A machine-learned model estimated all of the following values to approximate the stated functional; they are not calculations or measurements. Some random noise has been added.

Method: surrogate r2SCAN; property: interfacial segregation energy; structure: the N_Ge substitutional defect at the junction of NbN and Ge (001) (remark: an idealized interface); value: -1.9 eV.
The E_bind (> 0 is attractive) for neutral pair from neutral constituents that surrogate HSE06 assigns to the Ni_Si–Na_i pair in zinc-blende Si0.5Ge0.5 (F-43m, ordered mixed crystal) is about 1.5 eV.
In the case of an interface between ScP and Si (001) containing the Co_i defect (remark: an idealized interface), the segregation energy (dopant energy at the best interface site minus that inside the semiconductor) from surrogate r2SCAN is -2.03 eV.
In the case of the aluminum interstitial at the Si (110) face beneath a layer of V3Si (A15) (remark: an idealized interface), the bulk-to-interface transfer energy (dopant energy at the best interface site minus that in the semiconductor) from surrogate r2SCAN is about -2.85 eV.
[surrogate HSE06] The complex binding energy (neutral pair from neutral constituents, energy released on pairing) for Br on O's site next to interstitial Mo in β-Ga2O3 (C2/m) is -1.4 eV.
Q: What is the surrogate r2SCAN relaxed work of separation (impurity left on the energetically preferred surface) for Mg (0001) on LiF (110) with 3.8e14 atoms/cm² of chlorine where the two meet (remark: not checked against measurements)? A: 0.2 J m⁻².
The surrogate HSE06 functional places the binding energy (positive if they attract) (between neutral defects) for Al on Ge's site next to interstitial O in zinc-blende SiGe (F-43m, an ordered alloy) at about 1.0 eV.
The surrogate r2SCAN functional places the best-site segregation energy (interface minus semiconductor interior) for the nickel interstitial at the interface between Zr2Si and SiGe (110) (remark: an idealized interface) at -1.1 eV.
Evaluating the segregation energy (dopant energy at the best interface site minus that inside the semiconductor) for zinc on a host lattice site at the interface that Si (111) forms with Yb (remark: an idealized interface) with surrogate r2SCAN gives -1.4 eV.
The work of separation (relaxed, with the impurity staying on whichever surface gives the lower energy) that surrogate r2SCAN+rVV10 assigns to a film of K (110) on LaAlO3 (11-20) with 6.6 chlorine atoms per square nanometre at the interface (remark: this method failed a lab check: a work of adhesion's change between two substrates) is 0.7 J m⁻².
For a film of Be (0001) on Nb-terminated NbB2 (0001) with 1/2 ML of carbon at the interface (remark: this method has passed no lab check, and failed one on pairs that react), the relaxed work of separation expected from surrogate r2SCAN+rVV10 is 4.52 J m⁻².
For reference, the surrogate HSE06 pair binding energy (isolated defects minus complex) for neutral pair from neutral constituents for Cr_i–Pd_i in diamond cubic Si (Fd-3m, cubic) is 1.53 eV.
Modelling the Ir (111)/RuO2 (110) interface with 7.7e14 atoms/cm² of titanium (remark: this method has passed no lab check, and failed one on pairs that react) with surrogate r2SCAN+rVV10, one finds that the work of separation is 3.3 J m⁻².
Our surrogate r2SCAN estimate of the interfacial segregation energy (energy at the preferred interface site, taking the semiconductor interior as zero) for one niobium atom in an interstitial position at an interface site in the Pt2Si/Si (111) stack (remark: an idealized interface) is -2.2 eV.
The short answer is that the surrogate r2SCAN dopant segregation energy (best interface site relative to the semiconductor interior, negative if the interface is preferred) for manganese at an interstitial site placed at the WNi4 (relaxed from COD 1523560)-on-Si (110) interface (remark: an idealized interface) is about -2.0 eV.
In the case of an iron–nitrogen defect pair (Fe_Ga–Nᵢ) in monoclinic Ga₂O₃, the binding energy for neutral defects (positive = bound) from surrogate HSE06 is about 2.2 eV.
The table lists the surrogate r2SCAN best-site segregation energy for the Pd_i defect at the interface that Ge (001) forms with YGa6 (relaxed from COD 1523759) (remark: an idealized interface) as -1.93 eV.
The surrogate HSE06 number for the E_bind (neutral defects, energy released on pairing) of a Li–Br defect pair (Li_Hf–Br_O) in HfO2 (Pca21) is 6.8 eV.
